1. C$_5$H$_4$NiN$_3$O in Pnma: ML-r²SCAN+rVV10 energy separation between the two highest valence bands 0.001 eV
2. Rb3VO3S in R3c: ML-r2SCAN energy separation between the two highest valence bands 0.000 eV
3. H28 N1 O3 P1 Pb23 in P1: ML-r²SCAN+rVV10 energy separation between the two highest valence bands 0.149 eV
4. Ba6 O11 V2 in P1: ML-r2SCAN energy separation between the two highest valence bands 0.002 eV
5. Li2 Na1 O4 Sb1 in Pmn2$_1$: ML-r2SCAN energy separation between the two highest valence bands 0.002 eV
6. B3 F1 Hg5 O9 in Cm: ML-r2SCAN energy separation between the two highest valence bands 0.101 eV
7. Ga2 O1 S3 Se1 Si1 in P$\bar{1}$: ML-r²SCAN+rVV10 energy separation between the two highest valence bands 0.083 eV
8. SnC in P6122: ML-r2SCAN energy separation between the two highest valence bands 0.062 eV
9. Br2 H28 O6 Se14 in P$\bar{1}$: ML-r²SCAN+rVV10 energy separation between the two highest valence bands 0.239 eV
10. N1 O1 Pa1 in Pnma: ML-r2SCAN energy separation between the two highest valence bands 0.076 eV
11. Cd1 H6 N10 O2 S1 Si6 in P$\bar{1}$: ML-r²SCAN+rVV10 energy separation between the two highest valence bands 0.112 eV
12. LaP2 in Cc: ML-r2SCAN energy separation between the two highest valence bands 0.082 eV
13. Ba1 Nd2 S4 in Pnma: ML-r²SCAN+rVV10 energy separation between the two highest valence bands 0.006 eV
14. Cd1 H5 K3 in I4/mcm: ML-r2SCAN energy separation between the two highest valence bands 0.479 eV
15. Sr3GeO in Pnma: ML-r²SCAN+rVV10 energy separation between the two highest valence bands 0.002 eV
16. C$_4$H$_{14}$GaN in Pnma: ML-r²SCAN+rVV10 energy separation between the two highest valence bands 0.000 eV
17. TbTaO4 (terbium tantalate) in C2/c: ML-r2SCAN energy separation between the two highest valence bands 0.158 eV
18. Se10H12F6Th6 in P21/c: ML-r²SCAN+rVV10 energy separation between the two highest valence bands 0.029 eV
19. Na2CdSiSe4 in I-4: ML-r2SCAN energy separation between the two highest valence bands 0.296 eV
20. C$_{10}$H$_{21}$NO$_7$Zn in P$\bar{1}$: ML-r2SCAN energy separation between the two highest valence bands 0.021 eV
21. Mg1 Nb1 Np1 O6 in P2$_1$2$_1$2: ML-r2SCAN energy separation between the two highest valence bands 0.002 eV
22. O6 Sr1 Te1 Zr1 in P$\bar{3}$1c: ML-r2SCAN energy separation between the two highest valence bands 0.000 eV
23. K$_2$TeO$_3$ (potassium tellurate(IV)) in P$\bar{3}$: ML-r2SCAN energy separation between the two highest valence bands 0.086 eV
24. Cs6Na2Zn9S16 in C2: ML-r2SCAN energy separation between the two highest valence bands 0.017 eV
25. C10H9Br4N3Ru in P21/m: ML-r²SCAN+rVV10 energy separation between the two highest valence bands 0.000 eV
26. Sc$_2$S$_3$ (discandium trisulfide) in P2$_1$/m: ML-r²SCAN+rVV10 energy separation between the two highest valence bands 0.125 eV
27. ordered BeTe$_{0.75}$Se$_{0.25}$ in P$\bar{4}$3m: ML-r²SCAN+rVV10 energy separation between the two highest valence bands 0.000 eV
28. Cd1 O2 Se6 Si2 Sr3 in P2$_1$: ML-r²SCAN+rVV10 energy separation between the two highest valence bands 0.006 eV
29. Rb2PbTh2S6 in C2/m: ML-r²SCAN+rVV10 energy separation between the two highest valence bands 0.385 eV
30. Lu2 Mg2 N2 O1 Se1 in P4/mmm: ML-r2SCAN energy separation between the two highest valence bands 0.000 eV
31. KSn2AcS4 in I4/mmm: ML-r²SCAN+rVV10 energy separation between the two highest valence bands 0.342 eV
32. Cs2ZnSi2Ge2Se10 in P21/c: ML-r²SCAN+rVV10 energy separation between the two highest valence bands 0.001 eV